Surrogate-model predictions

ML-HSE06 run on bixbyite indium oxide, Ca–Ag complex (Ca_In–Ag_In) finished: pair binding energy (isolated defects minus complex) for neutral pair from neutral constituents = 0.88 eV
surrogate HSE06 run on α-quartz silica, Nb–Ge complex (Nb_Si–Ge_Si) finished: pair binding energy (isolated defects minus complex) for (Ge_Si–Nb_Si)^- formed from Ge_Si^0 + Nb_Si^- = 0.52 eV